Rough figures, taken from calculations and perturbed at random.

Here the transition level ε(+/0) measured from the VBM for Zr on Y's site next to a vacancy of O in cubic Y2O3 (Ia-3) is given by approximate PBE0 as 5.11 eV.
At the approximate r2SCAN level, the transition level ε(+/0) measured from the VBM for Ge on Al's site next to a vacancy of O in alpha-Al2O3 (R-3c) (remark: Ge_Al–v_O can rearrange into a lower defect) is 5.3 eV.
Within approximate PBE0, the transition level ε(+/-) measured from the VBM for C on O's site next to Hf on Ga's site in β-Ga2O3 (C2/m) comes to about 4.0 eV.
Note on the N-vacancy pair (N_{S}–Va_{S}) in 2H-molybdenum disulfide: transition level ε(+/0) measured from the VBM with approximate r2SCAN is 0.3 eV.
The transition level ε(2+/0) measured from the VBM obtained with approximate r2SCAN for the B-Si pair (B_{Si}–Si_{Hf}) in hafnon (hafnium silicate) (remark: the host may rearrange around B_Si–Si_Hf(+2)) is -0.7 eV.
For the transition level ε(0/-) measured from the VBM of the Al-Hf pair (Al_{Si}–Hf_{Si}) in β-silicon nitride, approximate r2SCAN yields about 0.36 eV.
What does approximate HSE06 give for the transition level ε(2+/+) measured from the VBM of the In-Cu pair (In_{Hf}–Cu_{i}) in m-hafnium oxide? about 0.3 eV.
For the transition level ε(2+/+) measured from the VBM of the F-Zr pair (F_{O}–Zr_{Y}) in cubic yttrium oxide, approximate PBE0 yields about 5.29 eV.
